| formula | symmetry | theory | second-order elastic constant C66 [GPa] |
|---|---|---|---|
| RhAg₂F₆ | P4₂/mnm, tetragonal | ML-r2SCAN meta-GGA | 24 |
| C₆H₁₈FeBiAs₄S₅Sb₂ | P-1, triclinic | ML-r2SCAN+rVV10 | 8 |
| ScCrFe13GeO20 | P-4m2 | ML-r2SCAN+U | 57 |
| Co₇Na₂Ba₄S₄ | Imm2, orthorhombic | ML-r2SCAN meta-GGA | 22 |
| AlV₂Ti | Pmmm, orthorhombic | ML-r2SCAN meta-GGA | 94 |
| LuSc4O4S5 | Cmc21 | ML-r2SCAN meta-GGA | 40 |
| NaCuSe | P4/nmm | ML-r2SCAN meta-GGA | 18 |
| HfCoB₂ | Pm, monoclinic | ML-r2SCAN meta-GGA | 205 |
| Zn₃BaO₄ | Pmc2₁, orthorhombic | ML-r2SCAN+U | 33 |
| Ni₂In₂Zr₂YSb₃Se₁₄ | Imma, orthorhombic | ML-r2SCAN meta-GGA | 24 |
| Er₂Ca₃Si₂ | C2/m, monoclinic | ML-r2SCAN meta-GGA | 31 |
| La₄GeAsTe₂ | P2/m, monoclinic | ML-r2SCAN+rVV10 | 36 |
| Hf₁₃Mg₅N₃₀ | Cm, monoclinic | ML-r2SCAN+U | 90 |
| Al₈LiFe₂ | C2/m, monoclinic | ML-r2SCAN meta-GGA | 68 |
| Pa₂SmO₄Se | P4/mmm, tetragonal | ML-r2SCAN meta-GGA | 84 |
| La2PtSb2 | C2/m | ML-r2SCAN meta-GGA | 36 |
| V2MoGe6 | C222 | ML-r2SCAN meta-GGA | 115 |
| ZnCd₃O₄ | Cm, monoclinic | ML-r2SCAN meta-GGA | 16 |
| Sn₃GaZn₄Ca₂ | P-4m2, tetragonal | ML-r2SCAN meta-GGA | 22 |
| Sn₂AgBa₆N | C2/m, monoclinic | ML-r2SCAN meta-GGA | 15 |
| IrNi₂Zr | P4/mmm, tetragonal | ML-r2SCAN meta-GGA | 131 |
| SnZn₃Sb₂ | I4/mmm, tetragonal | ML-r2SCAN meta-GGA | 26 |
| Ga₂ZnZrBa | P4/mmm, tetragonal | ML-r2SCAN meta-GGA | 41 |
| FeMnYGe₂ | I-4m2, tetragonal | ML-r2SCAN meta-GGA | 74 |